At the ML-r²SCAN+rVV10 level, Pt(001) on Sc2O3(110) (bixbyite structure) (remark: this method failed a lab check) shows an interfacial work of separation of 1.5 J m-2.

At the ML-r²SCAN+rVV10 level, a Ca(111) coating on LaAlO₃(101̄4) (remark: this method failed a lab check) shows an interfacial work of separation of 1.3 J m-2.

At the ML-r²SCAN+rVV10 level, Re(0001) on Al2SiO5(001) (andalusite structure) (remark: this method failed a lab check) shows an interfacial work of separation of 1.1 J m-2.

At the ML-r²SCAN+rVV10 level, a Ce(001) coating on TiSi-terminated Ti₅Si₃(0001) (remark: this method failed a lab check) shows an interfacial work of separation of 2.9 J m-2.

According to ML-r²SCAN+rVV10, a Ga(010) coating on YB-terminated YB₂(112̄1) (remark: this method failed a lab check) has an interfacial work of separation of 2.3 J m-2.

At the ML-r²SCAN+rVV10 level, Ir(001) on TaN-ended Ta2N(11−21) (ε-Fe2N structure) (remark: this method failed a lab check) shows an interfacial work of separation of 5.7 J m-2.

According to ML-r²SCAN+rVV10, a Nb(110) coating on ZnTiO₃(0001) (remark: this method failed a lab check) has an interfacial work of separation of 2.0 J m-2.

According to ML-r²SCAN+rVV10, a Ni(111) coating on MoC(101̄0) (remark: this method failed a lab check) has an interfacial work of separation of 4.9 J m-2.

According to ML-r²SCAN+rVV10, a Re(0001) coating on CaWO₄(001) (remark: this method failed a lab check) has an interfacial work of separation of 1.0 J m-2.

At the ML-r²SCAN+rVV10 level, a Pd(111) coating on Ta₂C(011̄1) (remark: this method failed a lab check) shows an interfacial work of separation of 4.4 J m-2.

According to ML-r²SCAN+rVV10, a Ta(110) coating on YB₂(101̄1) (remark: this method failed a lab check) has an interfacial work of separation of 3.6 J m-2.

At the ML-r²SCAN+rVV10 level, a NiAl(110) coating on Y₂O₃(110) (remark: this method failed a lab check) shows an interfacial work of separation of 1.3 J m-2.